Surrogate-model predictions

{"formula": "zinc-blende BN", "case": "Nb_B-Mg_B complex", "xc": "ML-predicted HSE06 hybrid DFT", "binding energy for Mg_B′ + Nb_B× → (Mg_B–Nb_B)′ (> 0 is attractive) [eV]": 0.49}
{"formula": "diamond cubic Si", "sg": "Fd-3m", "case": "Ag on Si's site next to interstitial Li", "xc": "ML-HSE06 hybrid DFT", "binding energy for Ag_Si′ + Liᵢ• → (Ag_Si–Liᵢ)× (> 0 is attractive) [eV]": 0.85}